Surrogate-model predictions

| Formula | Functional | Remark | W_sep [J/m^2] |
|---|---|---|---|
| hexagonal Zr(10-11)/orthorhombic Ag2SeO4(001) interface | estimated r²SCAN+rVV10 | this method failed a lab check: work of separation | 6.78 |
| fcc Cu(110)/tetragonal Ni3P(100) interface | estimated r²SCAN+rVV10 | - | 3.29 |